Rough figures, taken from calculations and perturbed at random

| crystal | case | method | E<sub>bind</sub> (E<sub>F</sub> = E<sub>v</sub> + E<sub>g</sub>/2, positive means attraction) [eV] |
|---|---|---|---|
| zincite (zinc oxide) | gallium-fluorine pair (GaZn–FO) | approximate HSE | -1.12 |